Machine-learning estimates for known or invented materials (not simulated directly):

[ML-r²SCAN+rVV10] cubic Y2O3(110)/tetragonal BAsO4(100) (remark: this method failed a lab check): work of separation = 1.01 J/m²
[ML-r²SCAN+rVV10] CrB-type TaB(010)/rock-salt HoN(100) (remark: this method failed a lab check): work of separation = 2.67 J/m²
[ML-r²SCAN+rVV10] cubic ZnSe(110)/monoclinic Zn3Mo2O9(001), coincidence cell 2 (remark: this method failed a lab check): work of separation = 0.56 J/m²
[ML-r²SCAN+rVV10] Fdd2 Au2O3(110) on Fm-3m PrH2(110) (remark: this method failed a lab check): work of separation = 4.78 J/m²
[ML-r²SCAN+rVV10] P-6m2 ZrTe(10-11) on R-3m PtCoO2(11-20) (remark: this method failed a lab check): work of separation = 3.38 J/m²
[ML-r²SCAN+rVV10] cubic NaBr(100)/orthorhombic Ag5SbS4(110) (remark: this method failed a lab check): work of separation = 0.24 J/m²
[ML-r²SCAN+rVV10] hexagonal V2AlC(0001)/hexagonal WS2(0001) (remark: this method failed a lab check): work of separation = 2.00 J/m²
[ML-r²SCAN+rVV10] fcc Pt(111)/monoclinic NbSb2(001), coincidence cell 3 (remark: this method failed a lab check): work of separation = 4.00 J/m²
[ML-r²SCAN+rVV10] AlB2-type YSi2(10-10)/hexagonal AuSn(10-11) (remark: this method failed a lab check): work of separation = 1.90 J/m²
[ML-r²SCAN+rVV10] cubic ScF3(110)/rhombohedral PdCoO2(01-12) (remark: this method failed a lab check): work of separation = 0.97 J/m²
[ML-r²SCAN+rVV10] cubic ZrOS(100)/anti-Ruddlesden–Popper Ca4Bi2O(001) (remark: this method failed a lab check): work of separation = 1.47 J/m²
[ML-r²SCAN+rVV10] P63mc GaN(11-20) on P63/mmc Cd(0001) (remark: this method failed a lab check): work of separation = 1.08 J/m²
[ML-r²SCAN+rVV10] MAX-phase V2GaC(0001)/tetragonal ZrO2(101) (remark: this method failed a lab check): work of separation = 2.42 J/m²
[ML-r²SCAN+rVV10] rhombohedral YOF(0001)/hexagonal LiPd(10-10) (remark: this method failed a lab check): work of separation = 0.72 J/m²
[ML-r²SCAN+rVV10] orthorhombic Sc2Se3(001)/cubic MgS(100) (remark: this method failed a lab check): work of separation = 0.69 J/m²
[ML-r²SCAN+rVV10] cubic ZrRh3(100)/tetragonal Cu2WS4(001) (remark: this method failed a lab check): work of separation = 2.07 J/m²
[ML-r²SCAN+rVV10] wolframite InNbO4(110)/tetragonal Cu2CdSnS4(001) (remark: this method failed a lab check): work of separation = 0.54 J/m²
[ML-r²SCAN+rVV10] bcc Ta(110)/tetragonal WSi2(001) (remark: this method failed a lab check): work of separation = 4.80 J/m²
[ML-r²SCAN+rVV10] cubic V3Si(100)/tetragonal SnO2(110), coincidence cell 2 (remark: this method failed a lab check): work of separation = 3.11 J/m²
[ML-r²SCAN+rVV10] P63/mmc Na3Sb(0001) on Pm-3m CuAu3(111) (remark: this method failed a lab check): work of separation = 1.12 J/m²
[ML-r²SCAN+rVV10] rhombohedral AgScO2(01-12)/trigonal BaZnO2(01-12) (remark: this method failed a lab check): work of separation = 1.40 J/m²
[ML-r²SCAN+rVV10] rutile IrO2(100)/cubic HfC(100) (remark: this method failed a lab check): work of separation = 2.55 J/m²
[ML-r²SCAN+rVV10] WC-type MoP(10-11)/monoclinic CuAl(11-2) (remark: this method failed a lab check): work of separation = 3.22 J/m²
[ML-r²SCAN+rVV10] stannite Cu2CdSnTe4(101)/CsCl-type TlCl(100) (remark: this method failed a lab check): work of separation = 0.26 J/m²
[ML-r²SCAN+rVV10] tetragonal CdZnTe2(100) [zincblende (110)]/CaFe2O4-type SrIn2O4(101), coincidence cell 2 (remark: this method failed a lab check): work of separation = 0.78 J/m²
[ML-r²SCAN+rVV10] monoclinic AlGa3N4(010) [wurtzite (11-20)]/cuprite Cu2O(110) (remark: this method failed a lab check): work of separation = 1.85 J/m²
[ML-r²SCAN+rVV10] monoclinic SrBi2O4(100)/monoclinic As2Te3(001) (remark: this method failed a lab check): work of separation = 0.25 J/m²
[ML-r²SCAN+rVV10] P-62m Pd2Si(10-10) on Pm-3m SrZrO3(100) (remark: this method failed a lab check): work of separation = 1.60 J/m²
[ML-r²SCAN+rVV10] tetragonal YSi2(001)/trirutile MgSb2O6(001) (remark: this method failed a lab check): work of separation = 3.75 J/m²
[ML-r²SCAN+rVV10] monoclinic TiS3(001)/tetragonal Ga2AsP(100) [zincblende (110)] (remark: this method failed a lab check): work of separation = 0.30 J/m²
[ML-r²SCAN+rVV10] R-3m BaTiF6(11-20) on P42/nmc HfO2(001) (remark: this method failed a lab check): work of separation = 0.82 J/m²
[ML-r²SCAN+rVV10] HfO2(010) (Pbca)/cubic FeS2(100) (remark: this method failed a lab check): work of separation = 1.86 J/m²